crystal	symmetry	system	functional	result
CdH$_3$SI$_3$	Pm	-	ML-r2SCAN+rVV10	hole mass 1.4 m_e
FrAsO$_3$	P$\bar{1}$	carriers: holes	ML-HSE06 with spin-orbit coupling where it matters, averaged at 300 K, over all directions	mean hole mass in HSE06 10 mₑ
Na$_4$Mg$_3$SnP$_4$	P6$_3$mc	-	ML-r2SCAN+rVV10	hole mass 0.9 m_e
Rb$_4$CaBr$_6$	R$\bar{3}$c	-	ML-r2SCAN+rVV10	hole mass 9 m_e
C$_5$H$_9$N$_2$O$_8$La	C2/c	-	ML-r2SCAN+rVV10	hole mass 9 m_e
(CO$_2$)(SO$_2$F$_2$)	Cmm2	-	ML-r2SCAN+rVV10	hole mass 10 m_e
Sr$_2$Ga$_3$Te$_6$O$_{16}$F$_5$	P4/mbm	-	ML-r2SCAN	hole mass 4 m_e
ZnPdSO$_6$	P$\bar{3}$1c	-	ML-r2SCAN+U	hole mass 3 m_e
AgCd$_2$GaTe$_4$	I$\bar{4}$2m	-	ML-r2SCAN+rVV10	hole mass 0.5 m_e
SrGdLiSe$_2$S	P2$_1$/m	-	ML-r2SCAN+rVV10	hole mass 0.9 m_e
ordered Fr$_2$Rb$_{2.5}$Li$_{0.5}$Br$_5$	P$\bar{4}$3n	-	ML-r2SCAN+rVV10	hole mass 7 m_e
Ba$_3$TeO$_6$	Fm$\bar{3}$m	-	ML-r2SCAN	hole mass 2.9 m_e